compound & symmetry & method & remark & result \\
\hline
TbGeZn3 & Pm-3m & ML-r²SCAN & - & R at λ = 650 nm 57.5 % \\
CoPd2Te4 & Imma & ML-r²SCAN & - & optical absorption per unit volume of a small spherical particle in water between 700 and 1350 nm 5.55 μm²/μm³ \\
Zr-Ni-Sn compound ZrNi$_2$Sn$_2$ & P4/nmm, No. 129 & ML-r²SCAN & - & hyperbolic window width 0.000 eV \\
Ac$_3$BIrPd$_2$W & P$\bar{3}$, No. 147 & ML-r²SCAN & - & volume per atom 24.2 Å³ per atom \\
Ag$_2$GeO$_2$F$_2$ & C2/m, No. 12 & ML-r²SCAN shifted to the HSE06 gap & - & zero-frequency electronic refractive index 1.92 \\
Ni-Nb-W compound Ni$_2$NbW & Fm$\bar{3}$m, No. 225 & ML-r²SCAN & - & RMS Fermi velocity 4.13 ×10⁵ m/s \\
cesium rubidium lutetium chloride (Cs$_2$RbLuCl$_6$) & Fm$\bar{3}$m, No. 225 & ML-r²SCAN & - & r²SCAN energy gap without spin-orbit interaction 5.85 eV \\
Zr-Co-Al compound Zr$_2$CoAl$_3$ & P6$_3$/mmc, No. 194 & ML-r²SCAN & - & interband ε$_2$ at 2 eV 21.6 \\
barium yttrium nickel oxide (Ba$_5$Y$_8$Ni$_4$O$_{21}$) & I4/m, No. 87 & ML-r²SCAN+U & - & C$_{44}$ 54.8 GPa \\
Mg(0001) on B-ended Ta2B(001) (CuAl2 structure) & - & ML-r²SCAN+rVV10 & this method failed a lab check & equilibrium wetting angle θ$_{eq}$ 0 deg \\
gallium tin molybdenum oxide (GaSnMoO$_6$) & P4$_2$nm, No. 102 & ML-r²SCAN+U shifted to the HSE06 gap & - & energy at which direct absorption first reaches 10 per micrometre 3.35 eV \\
In$_2$K$_2$Sb$_2$O & C2/m, No. 12 & ML-r²SCAN & - & r²SCAN energy gap without spin-orbit interaction 0.95 eV \\
BaZn(SO4)2 & R-3 & ML-r²SCAN & - & spacing of the two lowest CBs 1.59 eV \\
Pt(100)/AlAs(100) stack & - & ML-r²SCAN+rVV10 & - & dipole potential step across the interface -0.29 eV \\
lanthanum cobalt nickel phosphide (La$_2$CoNi$_3$P$_4$) & P$\bar{4}$m2, No. 115 & ML-r²SCAN & - & R at λ = 550 nm 46.0 % \\
Rb$_3$Ba$_4$C$_3$O$_9$F$_5$ & P6$_3$mc, No. 186 & ML-r²SCAN & - & m$_n$* parallel to the (001) plane 1.27 m_0 \\